Estimated by a model fitted to DFT

Within estimated r2SCAN+rVV10, orthorhombic BaAg2(011)/hexagonal WB2(0001) is found to have a work of separation (WoS) of 2.06 J m⁻². Within estimated r2SCAN+rVV10, orthorhombic MoP2(111)/cubic TiIr3(100) is found to have a work of separation (WoS) of 4.22 J m⁻². tetragonal NbTe4(111)/trigonal SrSb2O6(11-20) was studied in estimated r2SCAN+rVV10 (remark: this method failed a lab check: work of separation), where its work of separation (WoS) equals 0.89 J m⁻². Within estimated r2SCAN+rVV10, rhombohedral Ni3Se2(01-12)/cubic HfB12(110) is found to have a work of separation (WoS) of 2.38 J m⁻². tetragonal TiAl(001)/cubic LaPb3(100) was studied in estimated r2SCAN+rVV10, where its work of separation (WoS) equals 2.58 J m⁻². P4/mmm CoPt(100) on R-3c GaF3(01-12) was studied in estimated r2SCAN+rVV10 (remark: this method failed a lab check: work of separation), where its work of separation (WoS) equals 0.75 J m⁻². orthorhombic SrSn(111)/rhombohedral PdCoO2(01-12) was studied in estimated r2SCAN+rVV10, where its work of separation (WoS) equals 1.77 J m⁻². cubic SrS(100)/orthorhombic Sr3P4(100) was studied in estimated r2SCAN+rVV10, where its work of separation (WoS) equals 0.46 J m⁻². β-Ta2N(10-10)/monoclinic NbTe2(10-1) was studied in estimated r2SCAN+rVV10, where its work of separation (WoS) equals 1.86 J m⁻². P6/mmm MgB2(10-10) on Pm-3m LaCd(111) was studied in estimated r2SCAN+rVV10, where its work of separation (WoS) equals 2.99 J m⁻². Within estimated r2SCAN+rVV10, monoclinic TaSe3(10-1)/cubic BN(110) (remark: this method failed a lab check: work of separation) is found to have a work of separation (WoS) of 0.29 J m⁻². P4/mmm CoPt(100) on Pbcn Mo2C(111) was studied in estimated r2SCAN+rVV10, where its work of separation (WoS) equals 4.23 J m⁻².